# Predictions of a model fitted to DFT for known or invented materials (not calculations)

formula; space group; theory; remark; result
a-(SiO2)0.695(MgO)0.253(Al2O3)0.053; -; ML-r²SCAN; a learned potential made the glass; predicted gap with tail states 4.45 eV
AgNbO3/SrZrO3 on Sr0.5Ca0.5Zr0.75Ti0.25O3(001); -; an ML model of a dielectric-dependent hybrid + spin-orbit coupling; this method failed a lab check; hole barrier from the first layer into the second 1.28 eV
BiAsS3; P21; ML-HSE; -; predicted band gap 1.96 eV
YZr2Co4AgSe10; I4/mmm; ML-r²SCAN+rVV10; -; formation energy -0.84 eV/atom